# Learned estimates of DFT results for known or invented materials (not first-principles results)

ML-r2SCAN meta-GGA run on melt-quenched amorphous 90.7TiO₂-9.3B₂O₃ (mol%) (remark: a learned potential made the glass) finished: static relative permittivity = 25
ML-r2SCAN meta-GGA run on melt-quenched amorphous Al₀.₈₅Sc₀.₁₅O₀.₉₆₅N₀.₃₅₇ (remark: a learned potential made the glass) finished: static relative permittivity = 11
ML-r2SCAN meta-GGA run on amorphous Al63Ta27Mg10 oxide (remark: a learned potential made the glass) finished: static relative permittivity = 11
ML-r2SCAN meta-GGA run on amorphous As23S77 (remark: a learned potential made the glass) finished: static relative permittivity = 6.5
ML-r2SCAN meta-GGA run on melt-quenched amorphous 88.3SiO₂-6.1Al₂O₃-5.6P₂O₅ (mol%) (remark: a learned potential made the glass) finished: static relative permittivity = 4.0
ML-r2SCAN meta-GGA run on melt-quenched amorphous Al₀.₆₉B₀.₃₁O₀.₆N₀.₆ (remark: a learned potential made the glass) finished: static relative permittivity = 8
ML-r2SCAN meta-GGA run on melt-quenched amorphous Sb₄₉Te₃₄S₁₇ (remark: a learned potential made the glass) finished: static relative permittivity = 41
ML-r2SCAN meta-GGA run on melt-quenched amorphous 31.6In₂O₃-30.3WO₃-21.1SnO₂-17.1ZnO (mol%) (remark: a learned potential made the glass) finished: static relative permittivity = 16